# Surrogate-model predictions for real and hypothetical materials (not first-principles results)

ML-r2SCAN with HSE06's shift predicts that a-Hf0.59Y0.28B0.13O1.79 (remark: a learned potential made the glass; this method failed a lab check) has a predicted Tauc band gap of 5.6 eV.